Approximate values: calculated results with some random noise added.

As for V_W-mediated Mo_W diffusion in W (tungsten), the monovacancy formation energy with approximate DFT-r2SCAN comes out at 4.28 eV.
For the monovacancy formation energy for Si migration by the vacancy mechanism in Nb (Im-3m, bcc, on Nb's site, paired with a vacancy of Nb), the approximate DFT-r2SCAN value is 2.6 eV.
The approximate DFT-r2SCAN monovacancy formation energy for V_Au-mediated Cu_Au diffusion in Au (gold) is about 0.50 eV.
[approximate DFT-r2SCAN] The monovacancy formation energy for V_Ta-mediated In_Ta diffusion in bcc tantalum (Im-3m, #229) is 2.79 eV.
Applied to V_Ag-mediated Si_Ag diffusion in Ag (silver), approximate DFT-r2SCAN gives the monovacancy formation energy as 0.61 eV.
If you need the monovacancy formation energy for Al migration by the vacancy mechanism in Ni (Fm-3m, fcc, on Ni's site, paired with a vacancy of Ni), approximate DFT-r2SCAN gives 2.0 eV.
The approximate DFT-r2SCAN number for the monovacancy formation energy of V_Ni-mediated Ge_Ni diffusion in Ni (nickel) is 1.7 eV.
Turning to V_Ag-mediated Mo_Ag diffusion in Ag (silver), the approximate DFT-r2SCAN monovacancy formation energy amounts to 1.28 eV.
Question: For Al migration by the vacancy mechanism in Rh (Fm-3m, fcc, on Rh's site, paired with a vacancy of Rh), what is the monovacancy formation energy in approximate DFT-r2SCAN? Answer: 1.39 eV.
According to approximate DFT-r2SCAN, the monovacancy formation energy for Mg migration by the vacancy mechanism in Rh (Fm-3m, fcc, on Rh's site, paired with a vacancy of Rh) equals 2.1 eV.
